AlP/Cd0.3125Zn0.6875S, strained to GaAs (001); ML-HSE06 with spin–orbit coupling (remark: this method failed a lab check); VBO (AlP − Zn0.6875Cd0.3125S) 0.63 eV
GaSb/Al0.25Ga0.75As0.125P0.875, strained to ZnS0.9375Te0.0625 (001); ML-HSE06 with spin–orbit coupling (remark: this method failed a lab check); VBO (GaSb − Al0.25Ga0.75As0.125P0.875) 1.84 eV
Ga0.9375In0.0625Sb/In0.1875Ga0.8125As0.25Sb0.75, strained to In0.4375Al0.5625As (110); ML-HSE06 with spin–orbit coupling (remark: this method failed a lab check); VBO (In0.0625Ga0.9375Sb − In0.1875Ga0.8125As0.25Sb0.75) 0.17 eV
In0.5625Al0.4375As0.375P0.625/Al0.75Ga0.25As0.625Sb0.375, strained to Hg0.0625Cd0.9375S (001); ML-HSE06 with spin–orbit coupling (remark: this method failed a lab check); VBO (In0.5625Al0.4375As0.375P0.625 − Al0.75Ga0.25As0.625Sb0.375) -0.51 eV
In0.125Al0.6875Ga0.1875P/ZnS0.625Se0.125Te0.25, strained to InP (001); ML-HSE06 with spin–orbit coupling (remark: this method failed a lab check); VBO (In0.125Al0.6875Ga0.1875P − ZnS0.625Se0.125Te0.25) 0.01 eV
Ga0.0625Al0.9375As/In0.375Al0.5Ga0.125P, strained to GaAs (001); ML-HSE06 with spin–orbit coupling (remark: this method failed a lab check); VBO (Al0.9375Ga0.0625As − In0.375Al0.5Ga0.125P) 0.22 eV
In0.6875Al0.3125As0.875P0.125/Al0.5In0.5As, strained to InP (001); ML-HSE06 with spin–orbit coupling (remark: this method failed a lab check); VBO (In0.6875Al0.3125As0.875P0.125 − In0.5Al0.5As) 0.10 eV
MgSe0.4375S0.5625/In0.4375Ga0.5625As0.25P0.75, strained to Si0.1875Ge0.8125 (001); ML-HSE06 with spin–orbit coupling (remark: this method failed a lab check); VBO (MgS0.5625Se0.4375 − In0.4375Ga0.5625As0.25P0.75) -1.75 eV
Mg0.0625Cd0.9375O/Mg0.25Zn0.75O on ZnO(10−10); ML-HSE06 with spin–orbit coupling (remark: this method failed a lab check); VBO (Mg0.0625Cd0.9375O − Mg0.25Zn0.75O) 0.40 eV
Si0.125Ge0.875/Si0.6875Ge0.3125 on Ge(110); ML-HSE06 with spin–orbit coupling (remark: this method failed a lab check); VBO (Si0.125Ge0.875 − Si0.6875Ge0.3125) 0.32 eV
Ge/Ge0.21875Si0.78125, strained to Si0.03Ge0.97 (001); ML-HSE06 with spin–orbit coupling (remark: this method failed a lab check); VBO (Ge − Si0.78125Ge0.21875) 0.43 eV
ZnO/Al0.8125In0.1875N, strained to Mg0.1875Zn0.8125O (0001); ML-HSE06 with spin–orbit coupling (remark: this method failed a lab check); VBO (ZnO − In0.1875Al0.8125N) 0.35 eV